# Output of a DFT surrogate for known or invented materials

monolayer PdSe2 on TaC(100) by ML-r2SCAN+rVV10 with HSE06 band edges (remark: this method failed a lab check) → electron barrier 0.8 eV
monolayer PdSe2 on Pt(111) by ML-r2SCAN+rVV10 with HSE06 band edges (remark: this method failed a lab check) → electron barrier 1.0 eV